A machine-learned model estimated all of the following values to approximate the stated functional; they are not calculations or measurements. Some random noise has been added.

Density functional theory with ML-predicted r2SCAN+rVV10 puts the relaxed interfacial work of separation for the Au(111)/zinc blende-structured SiC(110) junction incorporating Mn at 0.54 monolayer coverage (remark: this method failed its lab check) at 2.6 J m-2.
Modelling a vacancy whose nearest neighbours include two S in diamond cubic silicon (Fd-3m) with the B interstitial attached with ML-predicted HSE06, one finds that the capture energy (drop in energy on adding one neutral interstitial to the neutral cluster) is 3.19 eV.
Going by ML-predicted HSE06, the E_bind (neutral defects, energy released on pairing) for a nitrogen–carbon defect pair (N_i–C_Ge) in germanium should be about 1.25 eV.
ML-predicted HSE06 | a silicon-on-yttrium substitution next to cobalt at an interstitial site (Si_Y–Co_i) in cubic Y2O3 (Ia-3, cubic) | binding energy (positive if they attract) (between neutral defects) | 1.77 eV
Here the work of separation (relaxed, with the impurity staying on whichever surface gives the lower energy) for the interface between Ag(111) and NiSi2(111) containing F at a dose of 1.4e15 cm^-2 (remark: this method has passed no lab check, and failed one on pairs that react) is given by ML-predicted r2SCAN+rVV10 as about 0.6 J m-2.
